Properties predicted by machine learning (not first-principles results)

Ni host with Nb solute at T = 450 K by ML-r²SCAN => free energy of segregation to grain boundaries -0.62 eV
Ru host with Sn solute at T = 900 K by ML-r²SCAN => free energy of segregation to grain boundaries -0.68 eV